{"compound": "tetragonal Pt5Ag3", "space_group": "I4/mcm", "system": "(111) facet", "method": "ML-r2SCAN", "work function Φ [eV]": 5.0}